Estimates for ideal, clean interfaces

tetragonal Pd₄S(100) deposited on hexagonal PdTe(101̄0)
functional: ML-predicted r²SCAN+rVV10
work per unit area to separate the interface into two free surfaces: 2.17 J m-2

I-42m Cu2CdSnTe4(101) on I4/mmm Bi2O2Te(101)
functional: ML-predicted r²SCAN+rVV10
work per unit area to separate the interface into two free surfaces: 0.47 J m-2

orthorhombic LaRh(001) deposited on hexagonal NbN(101̄1)
functional: ML-predicted r²SCAN+rVV10
work per unit area to separate the interface into two free surfaces: 2.94 J m-2

cubic YPt₃(100) deposited on β′-TaRu(101)
functional: ML-predicted r²SCAN+rVV10
work per unit area to separate the interface into two free surfaces: 4.94 J m-2

orthorhombic Ru₅Si₃(110) deposited on cubic Li₂S(110)
functional: ML-predicted r²SCAN+rVV10
remark: this method failed a lab check: work of separation
work per unit area to separate the interface into two free surfaces: 1.66 J m-2

double perovskite Ca₃WO₆(010) deposited on rhombohedral MoS₂(0001)
functional: ML-predicted r²SCAN+rVV10
work per unit area to separate the interface into two free surfaces: 0.41 J m-2

monoclinic TaTe₂(201̄) deposited on tetragonal Hf₃Ge₂(110)
functional: ML-predicted r²SCAN+rVV10
work per unit area to separate the interface into two free surfaces: 1.6 J m-2

C2/m Sr2Ru3O10(10-1) on Pnma FeB(001)
functional: ML-predicted r²SCAN+rVV10
work per unit area to separate the interface into two free surfaces: 3.54 J m-2

Ba(110) deposited on GaN(101̄0)
functional: ML-predicted r²SCAN+rVV10
remark: this method failed its lab check
reversible work per unit area to separate the interface into two free surfaces: 1.7 J m-2

Na(110) deposited on Al₂SiO₅(101)
functional: ML-predicted r²SCAN+rVV10
remark: this method failed a lab check: a work of adhesion's change between two substrates
reversible work per unit area to separate the interface into two free surfaces: 0.86 J m-2

rhombohedral RbHoO₂(0001) deposited on hexagonal BN(0001)
functional: ML-predicted r²SCAN+rVV10
work per unit area to separate the interface into two free surfaces: 0.19 J m-2

tetragonal Sr₂Nb₅O₉(001) deposited on monoclinic BaBiO₃(111)
functional: ML-predicted r²SCAN+rVV10
remark: this method failed a lab check: work of separation
work per unit area to separate the interface into two free surfaces: 2.57 J m-2

tetragonal TiSb₂(110) deposited on tetragonal GeO₂(110)
functional: ML-predicted r²SCAN+rVV10
remark: this method failed a lab check: work of separation
work per unit area to separate the interface into two free surfaces: 1.04 J m-2

R3m Sb2TeSe2(0001) on I41/a BaMoO4(112)
functional: ML-predicted r²SCAN+rVV10
work per unit area to separate the interface into two free surfaces: 0.31 J m-2

Cmcm V2B3(010) on Im-3m Ta(100)
functional: ML-predicted r²SCAN+rVV10
work per unit area to separate the interface into two free surfaces: 5.05 J m-2

P-6m2 MoP(10-11) on P63/mmc Be(0001)
functional: ML-predicted r²SCAN+rVV10
work per unit area to separate the interface into two free surfaces: 3.21 J m-2